# Approximate values from a learned model for materials that may not exist

| crystal | symmetry | system | functional | remark | result |
|---|---|---|---|---|---|
| Sn1−xGex (x = 0.125)/Si heterojunction on Ge(110) | - | - | ML-HSE06 + spin-orbit coupling | this method failed a lab check | electron barrier from the first layer into the second 0.00 eV |
| (101) Sc4SiO3 surface | I4/mmm | - | ML-r2SCAN | - | surface energy 1.25 J/m² |
| non-crystalline silicon lanthanum boron strontium oxynitride (Si0.76La0.1B0.07Sr0.07O0.703N0.761) | - | - | ML-r²SCAN+rVV10 | a learned potential made the glass | formation energy -2.01 eV/atom |
| Hf5Ga3B | P63/mcm | (10-11) surface | ML-r2SCAN | - | work function 3.66 eV |
| Re2SeC6 | Cmm2 | - | ML-r2SCAN | - | formation energy 0.16 eV per atom |
| Mn2Co2NiIrAl2 | P-4m2 | - | ML-r2SCAN | - | predicted band gap 0.00 eV |
| non-crystalline B0.83Al0.09Ca0.08O1.46 | - | - | ML-r2SCAN | a learned potential made the glass | static dielectric constant 4.66 |
| In (101)/Ta2Si (101) (CuAl2 type) | - | - | ML-r²SCAN+rVV10 | this method failed a lab check | work of separation 2.46 J/m² |
| Zr8Sn5Sb | I-4 | - | ML-r2SCAN | - | bulk modulus 107 GPa |
| amorphous SiO2/HfO2 gate stack with 50% Ge–50% Sn oxide dipole layer | - | - | ML-r2SCAN | a learned potential made the glass; this method failed a lab check; the HfO2 is largely crystalline | threshold shift -0.062 V |
| hexagonal CdSe (0001)B/hexagonal K3P (10-10) interface | - | - | ML-r²SCAN+rVV10 with HSE06 band edges | - | valence offset (film less substrate) -1.31 eV |
| non-crystalline Se0.73Si0.14As0.07Ge0.06 | - | - | ML-HSE06 | a learned potential made the glass | predicted gap without tail states 2.52 eV |
| zirconium magnesium selenide ZrMg2Se5 | I4/mmm | - | ML-r2SCAN | - | phonon-limited resistivity at 300 K 55 μΩ cm |
| amorphous Ta56Mo44 oxide | - | - | ML-r2SCAN | a learned potential made the glass | static dielectric constant 17.1 |
| amorphous Al61Si21Ti18 oxynitride with 50% N | - | - | ML-r2SCAN | a learned potential made the glass | static dielectric constant 11.9 |
| (111) C12H11ClN2O3 surface | P2_1 | - | ML-r²SCAN+rVV10 | - | ionization energy 5.65 eV |
| Ba6Ga3Cu3Ag2Ge2 | C2/m | - | ML-r2SCAN | - | plasma frequency 2.19 eV |
| RaZrO3 | Pm-3m | K on Ra's site, in the growth that favours it most | ML-r²SCAN with HSE06 band edges | further charges may be stable | formation energy with Fermi level in mid gap -0.66 eV |
| non-crystalline Si0.44C0.28H0.24O0.04 (2.064 g/cm3) | - | - | ML-r²SCAN+rVV10 | a learned potential made the glass | formation energy -0.04 eV/atom |
| C49-TiSi2 on c-BN(110) | - | - | ML-r²SCAN with HSE06 band edges | this method failed a lab check | electron barrier 2.92 eV |
| non-crystalline In0.64Ti0.2Zr0.09Ta0.07O1.72 | - | - | ML-r²SCAN with HSE06's shift | a learned potential made the glass; this method failed a lab check | predicted Tauc gap 3.48 eV |
| AuIn2 on Si (111) | - | - | ML-r2SCAN | - | interface energy 0.77 J/m² |
| TiGeSb | F-43m | - | ML-r2SCAN | - | mean linear thermal expansion at 300 K 11.3 ppm/K |
| AgAsO3 | R-3 | T = 300 K | ML-r2SCAN | - | isotopically pure lattice thermal conductivity 3.21 W/(m K) |
| SrSnxTi1−xO3 (x = 0.25)/CaSnO3 heterojunction on La0.5Bi0.5ScO3(001) | - | - | an ML model of a dielectric-dependent hybrid + spin-orbit coupling | this method failed a lab check | hole barrier from the first layer into the second 0.81 eV |
| Zr in Al at 900 K | - | - | ML-r2SCAN | - | free energy of segregation to grain boundaries -0.42 eV |
| strontium indium selenide SrIn2Se4 | Fddd | W_{In} defect | ML-HSE06 | further charges may be stable | transition level above valence band (+1/0) 1.72 eV |
| Sr2In2O2S3 | C2/m | - | ML-r²SCAN+rVV10 | - | shear modulus 30.3 GPa |
| Ca9Mn2N8 | C2/m | - | ML-r2SCAN | - | shear modulus 38.3 GPa |
| Ba3La2(PO4)4 | P2_1/c | - | ML-r2SCAN | - | predicted band gap 5.38 eV |
| cesium magnesium tantalum oxide CsMgTaO4 | I-4 | Ni_{Mg} defect | an ML model of the study of a defect (r²SCAN, against HSE06's band edges, with one trapped carrier's self-interaction removed) | further charges may be stable | defect's formation energy in mid-gap, under the growth that favours it 0.63 eV |
| cerium protactinium selenide CePaSe4 | P4/mmm | - | ML-r²SCAN+rVV10 | - | plasma frequency 0.84 eV |